About these data: all values are estimated by a machine-learned model of the named method and are neither calculated nor measured. Some random noise has been added.

In the ML-predicted HSE06 description of Ba on the W sublattice paired with Si occupying one S site at nearest-neighbour distance in WS2 (P63/mmc), the association energy (energy released on pairing, with all species neutral) is 1.3 eV.
Applied to the 1NN complex of Ba on the Si sublattice with an interstitial Ru atom in Si, ML-predicted HSE06 gives the neutral-pair binding energy (positive when the pair is more stable than its separate neutral parts) as 3.19 eV.
Property: pairwise binding energy; system: an extra Na atom between lattice sites and Ti at an interstitial site in adjacent positions in the CeO2 (Fm-3m) lattice (remark: all defects neutral); ML-predicted HSE06 value: 0.90 eV.
The ML-predicted HSE06 data give the binding energy for the first-neighbour pair formed by Na occupying one Al site and Si on the Al sublattice in zinc-blende AlAs (remark: all defects neutral) as 2.3 eV.
Result for an added Cr atom on top of the layer and the Li_Te substitutional defect side by side in monolayer MoTe2, ML-predicted HSE06 level, pair dissociation energy (energy needed to split the neutral pair into isolated neutral defects): 0.5 eV.
For substitutional Mg on the Si site in the first coordination shell of substitutional Ca on the Si site in SiGe, ordered as zinc blende (the real alloy is random) (remark: all defects neutral), the ML-predicted HSE06 pair binding energy is 0.86 eV.
The table lists the ML-predicted HSE06 neutral-pair binding energy (positive when the pair is more stable than its separate neutral parts) for an interstitial Mn atom adjacent to the Cl_i defect in Si as 0.4 eV.
At the ML-predicted r2SCAN+rVV10 level, the interfacial work of separation (both surfaces relaxed, impurity retained by the one that binds it more strongly) for Bi(0001) in contact with A-type sesquioxide-type La2O3(0001) across an interface containing 8.3 atoms/nm² of Cl (remark: this method failed a lab check: a work of adhesion's change between two substrates) is 0.7 J/m2.
The short answer is that the ML-predicted HSE06 association energy (energy released on pairing, with all species neutral) for the V_Zn defect immediately neighbouring As substituting for Se in zinc-blende ZnSe is 0.3 eV.
